Estimates for ideal, clean interfaces

When a film of YbIn(110) (Pm-3m) on tungsten carbide (11-20) (P-6m2) is calculated with ML-r2SCAN+rVV10, the work of separation is 3.3 J/m².

When I-42m V3S(110) on P42/mnm MnF2(110) is calculated with ML-r2SCAN+rVV10 (remark: this method failed a lab check: work of separation), the work of separation is 1.47 J/m².

When a film of Mn2Au(110) (I4/mmm) on Nb3Te(111) (Pm-3n) is calculated with ML-r2SCAN+rVV10, the work of separation is 2.9 J/m².

When a film of gallium telluride (20-1) (C2/m) on CaSnF6(01-12) (R-3) is calculated with ML-r2SCAN+rVV10, the work of separation is 0.19 J/m².

When a film of magnesium(10-11) (P63/mmc) on tribarium silicate (112) (I4/mcm) is calculated with ML-r2SCAN+rVV10 (remark: this method failed a lab check: work of separation), the work of separation is 0.45 J/m².

We ran ML-r2SCAN+rVV10 on a film of zirconium disilicide (001) (Cmcm) on iron disulfide (100) (Pa-3) (remark: this method failed a lab check: work of separation) and found that its work of separation is 1.54 J/m².

We ran ML-r2SCAN+rVV10 on Im-3m Mo(100) on P63/mmc Ru2B3(10-10) and found that its work of separation is 5.2 J/m².

When Fm-3m MgO(100) on P42/nmc ZrO2(001) is calculated with ML-r2SCAN+rVV10, the work of separation is 0.7 J/m².

We ran ML-r2SCAN+rVV10 on a film of copper disulfide (110) (Pa-3) on copper aluminum oxide (01-12) (R-3m) (remark: this method failed a lab check: work of separation) and found that its work of separation is 0.81 J/m².

When a film of titanium hydride (101) (I4/mmm) on potassium telluride (110) (Fm-3m) is calculated with ML-r2SCAN+rVV10 (remark: this method failed a lab check: work of separation), the work of separation is 0.45 J/m².

When a film of Ti2InN(0001) (P63/mmc) on molybdenum disulfide (0001) (R3m) is calculated with ML-r2SCAN+rVV10 (remark: this method failed a lab check: work of separation), the work of separation is 2.94 J/m².

We ran ML-r2SCAN+rVV10 on a film of tungsten disilicide (110) (I4/mmm) on Ca2AsI(0001) (R-3m) (remark: this method failed a lab check: work of separation) and found that its work of separation is 0.59 J/m².

We ran ML-r2SCAN+rVV10 on a film of tantalum disilicide (0001) (P6422) on yttrium fluorosulfide (0001) (P63/mmc) (remark: this method failed a lab check: work of separation) and found that its work of separation is 1.08 J/m².

We ran ML-r2SCAN+rVV10 on a film of YMg(100) (Pm-3m) on HfIr3(100) (Pm-3m) and found that its work of separation is 4.88 J/m².

We ran ML-r2SCAN+rVV10 on a film of lead selenide (111) (Fm-3m) on XeF3(10-1) (P21/c) and found that its work of separation is 1.49 J/m².

We ran ML-r2SCAN+rVV10 on a film of dicalcium stannide (001) (Pnma) on molybdenum ditelluride (0001) (P63/mmc) and found that its work of separation is 0.6 J/m².

We ran ML-r2SCAN+rVV10 on a film of divanadium carbide (111) (Pbcn) on bismuth trifluoride (010) (Pnma) (remark: this method failed a lab check: work of separation) and found that its work of separation is 1.78 J/m².

We ran ML-r2SCAN+rVV10 on a film of sodium(110) (Im-3m) on tantalum trisulfide (10-1) (P21/m) and found that its work of separation is 1.02 J/m².

We ran ML-r2SCAN+rVV10 on a film of tantalum dioxide (100) (P42/mnm) on PrPt2(111) (Fd-3m) and found that its work of separation is 2.4 J/m².

When I4/mmm Ca4Sb2O(001) on Fm-3m RbBr(100) is calculated with ML-r2SCAN+rVV10, the work of separation is 0.57 J/m².

We ran ML-r2SCAN+rVV10 on a film of Ti3InN(100) (Pm-3m) on Nb4N5(100) (I4/m) and found that its work of separation is 3.67 J/m².

When a film of dirhodium phosphide (111) (Fm-3m) on MgCu2(100) (Fd-3m) is calculated with ML-r2SCAN+rVV10, the work of separation is 2.69 J/m².

We ran ML-r2SCAN+rVV10 on a film of Zr3Te(110) (I-4) on tungsten diselenide (0001) (P63/mmc) (remark: this method failed a lab check: work of separation) and found that its work of separation is 1.55 J/m².

We ran ML-r2SCAN+rVV10 on a film of Ni3Sn4(001) (C2/m) on Sr3Sn2O7(100) (Cmcm) (remark: this method failed a lab check: work of separation) and found that its work of separation is 0.85 J/m².